Predictions of a model fitted to DFT for known or invented materials.

Calculations on a neutral vacancy on the P sublattice (VP) in FeZr₄P (P4/mcc) (P-rich conditions) with ML-DFT (r2SCAN) yield a defect formation enthalpy ΔH_f of 3.7 eV. Calculations on a neutral N vacancy in Zr2TaC2N (P-3m1) (N-rich) with ML-DFT (r2SCAN) yield a defect formation enthalpy ΔH_f of 2.9 eV. With ML-r2SCAN+rVV10, we obtain for a neutral vacancy on the Nb sublattice (VNb) in NbSc₃Y₉I₃O₁₉ (P-1) (Nb-rich conditions) a defect formation enthalpy ΔH_f of 13.0 eV. With ML-DFT (r2SCAN), we obtain for a neutral vacancy on the Ag sublattice (VAg) in GaHg₂AgTe₄ (I-42m) (Ag-rich conditions) a defect formation enthalpy ΔH_f of 0.5 eV. With ML-DFT (r2SCAN), we obtain for a neutral N vacancy in Zr3Re10N20 (Pmma) (N-rich) a defect formation enthalpy ΔH_f of 0.4 eV. Calculations on a neutral vacancy on the Bi sublattice (VBi) in Zn₃BiSe₄ (I-42m) (Bi-rich conditions) with ML-DFT (r2SCAN) yield a defect formation enthalpy ΔH_f of -0.3 eV. Calculations on a neutral vacancy on the Ba sublattice (VBa) in Bi₅Ta₅Ba₁₀O₃₄ (Pnnm) (Ba-rich conditions) with ML-DFT (r2SCAN) yield a defect formation enthalpy ΔH_f of 8.0 eV. Calculations on a neutral vacancy on the Bi sublattice (VBi) in Si₃Ge₂Bi₃Se₂ (P4mm) (Bi-rich conditions) with ML-DFT (r2SCAN) yield a defect formation enthalpy ΔH_f of 0.6 eV.